Machine-learning estimates, not calculations

ML-HSE06 run on cubic CaF2 in Fm-3m, No. 225, complex formed by a substitutional iodine impurity at the fluorine site and a substitutional silicon impurity at the fluorine site (remark: shallow levels aren't counted) finished: (+7/+5) charge transition level below the CBM = 8.59 eV
surrogate HSE06 run on 4H-SiC in P63mc, Al on Si's site next to F on C's site (remark: shallow levels aren't counted) finished: (+2/0) charge transition level below the CBM = 1.58 eV
ML-predicted HSE06 run on monoclinic InGaZnO4 in P2/m, No. 10, complex formed by a substitutional silver impurity at the gallium site and a substitutional titanium impurity at the gallium site, ordered alloy (remark: shallow levels aren't counted) finished: (+2/+1) charge transition level below the CBM = 2.85 eV
ML-predicted HSE06 run on GaP, complex formed by a substitutional oxygen impurity at the phosphorus site and the gallium self-interstitial (remark: shallow levels aren't counted) finished: (+2/0) charge transition level below the CBM = 1.12 eV
surrogate HSE06 run on HfSiO4 in I41/amd, La on Hf's site next to Zn on Si's site (remark: shallow levels aren't counted) finished: (−1/−2) charge transition level below the CBM = 5.48 eV
surrogate HSE06 run on zircon (ZrSiO4), complex formed by a substitutional beryllium impurity at the zirconium site and a substitutional carbon impurity at the oxygen site (remark: shallow levels aren't counted) finished: (0/−2) charge transition level below the CBM = 2.32 eV
surrogate HSE06 run on wurtzite GaN in P63mc, interstitial Co next to interstitial H (remark: shallow levels aren't counted) finished: (+3/+2) charge transition level below the CBM = 2.56 eV
estimated HSE06 run on monoclinic ZrO2 in P21/c, No. 14, complex formed by a substitutional manganese impurity at the zirconium site and a substitutional strontium impurity at the zirconium site (remark: shallow levels aren't counted) finished: (+2/+1) charge transition level below the CBM = 4.77 eV
estimated HSE06 run on cuprite (Cu2O), complex formed by interstitial lithium and interstitial manganese (remark: shallow levels aren't counted) finished: (+1/0) charge transition level below the CBM = 0.68 eV
surrogate HSE06 run on ZnSe, complex formed by a substitutional fluorine impurity at the selenium site and interstitial lithium (remark: shallow levels aren't counted) finished: (+2/0) charge transition level below the CBM = 0.66 eV
ML-estimated HSE06 run on monoclinic HfO2 in P21/c, Be on Hf's site next to interstitial Ni (remark: shallow levels aren't counted) finished: (+1/0) charge transition level below the CBM = 4.07 eV
ML-estimated HSE06 run on α-quartz SiO2 in P3221, No. 154, complex formed by a substitutional phosphorus impurity at the silicon site and a substitutional strontium impurity at the silicon site (remark: shallow levels aren't counted) finished: (+2/+1) charge transition level below the CBM = 7.14 eV
ML-predicted HSE06 run on Ge, complex formed by tellurium at a substitutional site and interstitial vanadium (remark: shallow levels aren't counted) finished: (+2/+1) charge transition level below the CBM = 0.37 eV
ML-predicted HSE06 run on cubic BAs in F-43m, No. 216, complex formed by a substitutional tin impurity at the boron site and interstitial copper (remark: shallow levels aren't counted) finished: (+2/0) charge transition level below the CBM = 0.68 eV